README: all listed values are machine-learned estimates of what the stated method would give and should not be cited as calculations or measurements. Some random noise has been added.

Question: For bismuth at a site normally held by Si at the GdSi2/Si(001) interface (remark: an idealized interface), what is the minimum segregation energy (interface minus semiconductor interior, at the most favourable site) in surrogate r²SCAN? Answer: -1.8 eV.
What does surrogate r²SCAN give for the segregation energy (dopant energy at the best interface site minus that inside the semiconductor) of an interstitial sodium atom at the buried interface of Ni2Ge-covered Si(110) (remark: an idealized interface)? -1.5 eV.
System: an interstitial tungsten atom at the interface of amorphous ScTaO4 on Si(001) (remark: an idealized interface; a learned potential made the glass); functional: surrogate r²SCAN; dopant segregation energy (positive if the dopant prefers the semiconductor interior to every interface site): about 0.29 eV.
In surrogate r²SCAN, the segregation energy per dopant atom associated with the zinc interstitial at the buried interface of Pt3Si (cementite type)-covered SiGe(001) (remark: an idealized interface) is about -2.53 eV.
Within the surrogate r²SCAN approximation, the best-site segregation energy for tellurium occupying one Si site at an interface site in the Ir/Si(110) stack (remark: an idealized interface) takes the value about -1.1 eV.
In this work, the segregation energy per atom (most stable interface position minus a position inside the semiconductor) for the Ca (fcc)/Si(111) heterointerface hosting the Te_Si substitutional defect (remark: an idealized interface) at the surrogate r²SCAN level is -1.29 eV.
At the surrogate r²SCAN level, the segregation energy (negative when the best interface site is more stable than a site inside the semiconductor) for the ZrSi/Ge(001) heterointerface hosting an extra tungsten atom between lattice sites (remark: an idealized interface) is about -4.3 eV.
At the surrogate r²SCAN level, the interfacial segregation energy (energy at the preferred interface site, taking the semiconductor interior as zero) for selenium on the Si sublattice at the interface that Si(111) forms with Nb3Ge (A15) (remark: an idealized interface) is -2.12 eV.
[surrogate r²SCAN] The segregation energy (energy change on moving the dopant from inside the semiconductor to its most stable interface site) for the beryllium-on-Si substitution at the SiGe(001) face beneath a layer of CaBi2 (remark: an idealized interface) is -1.20 eV.
Evaluating the segregation energy (final minus initial energy as the dopant leaves the semiconductor interior for the best interface site) for substitutional antimony at the Ge(001) face beneath a layer of Mo3Ge (A15) (remark: an idealized interface) with surrogate r²SCAN gives -1.14 eV.
In the case of the Cu/Ge(110) interface with the N_i defect (remark: an idealized interface), the segregation energy (dopant energy at the best interface site minus that inside the semiconductor) from surrogate r²SCAN is -1.2 eV.
The short answer is that the surrogate r²SCAN solute segregation energy (energy with the dopant at its preferred interface site less that with it in the semiconductor) for an extra nickel atom between lattice sites at the Si(110) face beneath a layer of NbGe2 (remark: an idealized interface) is -1.6 eV.
The value we adopt for the surrogate r²SCAN segregation energy per atom (most stable interface position minus a position inside the semiconductor) of PdGa5 on Si(110) with the zinc-on-Si substitution at the interface (remark: an idealized interface) is about -1.73 eV.
In the case of a single niobium interstitial where La2Ni3 (relaxed from COD 1540869) meets Si(001) (remark: an idealized interface), the energy of segregation (dopant at the optimal interface site minus dopant in the semiconductor) from surrogate r²SCAN is -2.01 eV.
At the surrogate r²SCAN level, the dopant segregation energy (best interface site relative to the semiconductor interior, negative if the interface is preferred) for substitutional indium sitting between the amorphous Y2O3 film and the SiGe(001) surface (remark: an idealized interface; a learned potential made the glass) is about -0.90 eV.
Applied to aluminum on a host lattice site at the amorphous Y2O3/SiGe(001) interface (remark: an idealized interface; a learned potential made the glass), surrogate r²SCAN gives the segregation energy (minimum dopant energy over interface sites minus its energy within the semiconductor) as about -0.7 eV.
Here the interfacial dopant segregation energy for palladium at an interstitial site at the interface of Ge(001) with an overlayer of Pd (remark: an idealized interface) is given by surrogate r²SCAN as -1.22 eV.
What does surrogate r²SCAN give for the interfacial segregation energy of one gold atom in an interstitial position sitting between the ZrSi2 film and the Ge(110) surface (remark: an idealized interface)? about -2.6 eV.
